Q: What does ML-r²SCAN+rVV10 give for Bi13As2 (C2/m)?
A: The plasma frequency ω_p is 3.13 eV.

Task: estimate the ML-r²SCAN+rVV10 result for the Bi–Cd exchange defect in CdBiS2F (P4/nmm) (charge: 0).
Answer: energy cost of swapping two nearby atoms 1.04 eV

Task: estimate the ML-r²SCAN+rVV10 result for 1L-ZrS3 in contact with 1T-TaS2.
Answer: work of adhesion W_adh for rigid separation 0.28 J/m²

Task: estimate the ML-r²SCAN+rVV10 with HSE06 band edges result for Cmc21 Gd3GaO6(110) on P63/mmc MoSe2(0001) (remark: 4f levels left out).
Answer: valence band offset ΔE_v (positive if lower in the substrate) -0.90 eV